# Estimates from a network trained on simulations for materials that may not exist (not first-principles results)

ML-r2SCAN+rVV10 gives glassy (Hf0.5Si0.39Ti0.11)O2 (remark: a learned potential made the glass) a formation energy of -3.36 eV/atom.